# Surrogate-model predictions for known or invented materials (not simulated directly)

Task: estimate the ML-r2SCAN+D3 result for amorphous Ga7As36Te18Se39 (at.%) (remark: a learned potential made the glass).
Answer: predicted E_gap (excl. tail states) 1.3 eV

Task: estimate the ML-r2SCAN+rVV10 result for amorphous (Al2O3)0.445(SiO2)0.281(B2O3)0.117(SrO)0.156 (remark: a learned potential made the glass).
Answer: energy of formation -3.1 eV/atom

Task: estimate the ML-r2SCAN result for GaBa on amorphous Al2O3 (remark: a learned potential made the glass; this method failed a lab check).
Answer: eWF 3.2 eV

Q: What does ML-r2SCAN give for Li in Cu at 900 K?
A: The grain-boundary segregation free energy ΔG_seg is -0.2 eV.

Task: estimate the ML-HSE06 result for La_Sr in BaSr2F6 (I4/mmm) (remark: further charges may be stable).
Answer: charge-state transition level (+/0) referenced to the VBM 8.1 eV

Task: estimate the ML-r2SCAN+rVV10 with HSE06 band edges result for W2C(101)/ZnWO4(010) (remark: this method failed a lab check).
Answer: n-type SBH 0.3 eV

Task: estimate the ML-r2SCAN result for a dilute Ti solute in Ga (P63/mmc).
Answer: heat of solution ΔH_sol from the pure element -0.8 eV

Task: estimate the ML-r2SCAN+rVV10 result for In4SiSb2Te (Cm) (at 300 K).
Answer: lattice thermal conductivity without isotope scattering 5 W m-1 K-1

Q: What does ML-r2SCAN give for tellurium dissolved at low concentration in Ru (P6_3/mmc)?
A: The heat of solution ΔH_sol from the pure element is 1.9 eV.

Q: What does ML-r2SCAN give for Pd7In3 (C2/m)?
A: The predicted energy band gap is 0.0 eV.

Q: What does ML-HSE06 + spin-orbit coupling give for the junction between AlAs and MgSe (substrate: Si0.6875Ge0.3125(001)) (remark: this method failed a lab check)?
A: The valence band offset Ev(AlAs) − Ev(MgSe) is 1.4 eV.

Task: estimate the ML-r2SCAN result for the (011) surface of SrGa2AlGe (Imm2).
Answer: E_vac − EF 2.9 eV

Q: What does ML-r2SCAN give for PtSe2S6 (C2/m)?
A: The high-frequency dielectric constant ε∞ (r2SCAN) is 11.

Task: estimate the ML-HSE06 result for Cd5Te4S (I-4).
Answer: predicted energy band gap 1.5 eV

Task: estimate the ML-HSE06 + spin-orbit coupling result for the junction between AlAs1−xPx (x = 0.8125) and AlxGa1−xP (x = 0.5625) (substrate: GaP(001)) (remark: this method failed a lab check).
Answer: valence band offset Ev(AlAs0.1875P0.8125) − Ev(Al0.5625Ga0.4375P) -0.1 eV

Task: estimate the ML-HSE06 result for Zr_Y in YAl3O6 (P2_1/m) (remark: further charges may be stable).
Answer: charge-state transition level (+/0) referenced to the VBM 4.9 eV

Task: estimate the ML-r2SCAN result for Sr2Ag4GaSb3 (P-4m2).
Answer: bulk modulus 59 GPa

Task: estimate the ML-r2SCAN result for NaCd2F5 (Cmcm).
Answer: high-frequency dielectric constant ε∞ (r2SCAN) 2.2

Q: What does ML-DD-RSH-CAM give for C_O in Sr3MgSb2O9 (P6_3/mmc) (remark: further charges may be stable)?
A: The charge-state transition level (+/0) referenced to the VBM is 4.0 eV.

Q: What does ML-HSE06 + spin-orbit coupling give for the junction between ZnS1−xSex (x = 0.6875) and GaP (substrate: GaAs0.6875P0.3125(001)) (remark: this method failed a lab check)?
A: The conduction band offset Ec(GaP) − Ec(ZnS0.3125Se0.6875) is 0.0 eV.

Q: What does ML-r2SCAN give for InAsO4 (C2/m)?
A: The static dielectric constant ε0 is 9.

Task: estimate the ML-r2SCAN+rVV10 result for Ce3CrN6 (Cmc21).
Answer: formation energy -1.4 eV/atom

Task: estimate the ML-r2SCAN result for the (111) surface of CsLaW2O8 (C2/c).
Answer: ionization potential (IP) 6.7 eV

Q: What does ML-r2SCAN give for Y2In4Si4Ir7Au (Amm2)?
A: The plasma energy is 3.4 eV.

Q: What does ML-r2SCAN+rVV10 with HSE06 band edges give for the As(0001)–1L MoSi2N4 interface (remark: this method failed a lab check)?
A: The n-type SBH is 0.9 eV.

Q: What does ML-r2SCAN+U give for Ba3Ga8Ti3O20 (C2/m)?
A: The conduction-band effective mass is 2.0 mₑ.

Task: estimate the ML-HSE06 + spin-orbit coupling result for the junction between AlxGa1−xAs (x = 0.4375) and ZnxMg1−xS (x = 0.1875) (substrate: GaAs(001)) (remark: this method failed a lab check).
Answer: valence band offset Ev(Al0.4375Ga0.5625As) − Ev(Zn0.1875Mg0.8125S) 2.2 eV

Task: estimate the ML-r2SCAN result for Fe3Ca on amorphous Al2O3 with 7 O/nm² between them (remark: a learned potential made the glass; this method failed a lab check).
Answer: eWF 3.6 eV

Q: What does ML-r2SCAN give for Zn2Ag6HgGe3Te6S6 (P1) (remark: without LO-TO splitting)?
A: The highest-frequency Γ mode without LO–TO splitting is 349 1/cm.

Q: What does ML-r2SCAN+rVV10 give for ZnScBO4 (P2_1/m)?
A: The predicted energy band gap is 4.1 eV.

Q: What does ML-r2SCAN give for Sr2Ni3AuSb4 (P-4m2)?
A: The predicted energy band gap is 0.0 eV.

Q: What does ML-r2SCAN give for DyPtP (Pnma)?
A: The electrical resistivity at 300 K is 62 μΩ-cm.